Machine-learning estimates, not calculations

P42/nmc Nb4O5(101) on P6/mmm CoSn(10-10) by ML-estimated r2SCAN+rVV10 => work of separation 2.3 J/m²
orthorhombic PtGe<sub>2</sub>(110)/Mn5Si3-type Y<sub>5</sub>Si<sub>3</sub>(0001) by ML-estimated r2SCAN+rVV10 => work of separation 2.76 J/m²